Properties predicted by machine learning for real and hypothetical materials (not first-principles results).

(1 0 1) PrRh₂Ge₂ surface [I4/mmm] | ML-r2SCAN | vacuum work function: 3.93 eV